Estimates for ideal, clean interfaces

cubic LaMg₃(100)/tetragonal Ca₄Bi₂O(001) interface | ML-predicted r²SCAN+rVV10 (remark: this method failed a lab check: work of separation) | work of separation: 0.77 J m⁻²
tetragonal Pt₃Ge(101)/trigonal AlPO₄(101̄0) interface | ML-predicted r²SCAN+rVV10 (remark: this method failed a lab check: work of separation) | work of separation: 0.67 J m⁻²
cubic Pt(111)/cubic AgCl(100) interface | ML-predicted r²SCAN+rVV10 (remark: this method failed a lab check: work of separation) | work of separation: 1.34 J m⁻²
I41/amd YSi2(001) on Pnma SrHfO3(010) | ML-predicted r²SCAN+rVV10 (remark: this method failed a lab check: work of separation) | work of separation: 1.29 J m⁻²
Pm-3m AuZn(110) on Im-3m Cs(110) | ML-predicted r²SCAN+rVV10 | work of separation: 0.96 J m⁻²
hexagonal YB₂(101̄1)/cubic CuAu₃(110) interface | ML-predicted r²SCAN+rVV10 | work of separation: 2.86 J m⁻²
cubic SmRh(100)/cubic Rh(100) interface | ML-predicted r²SCAN+rVV10 | work of separation: 4.6 J m⁻²
cubic Ba₃SnO(100)/hexagonal Tb(101̄0) interface | ML-predicted r²SCAN+rVV10 | work of separation: 1.36 J m⁻²